Machine-learning estimates, not calculations

1. TaGe$_{2}$(10-11) covered by Ta$_{5}$Si$_{3}$(101): ML-r2SCAN+rVV10 work of separation W$_{sep}$ 3.52 J/m^2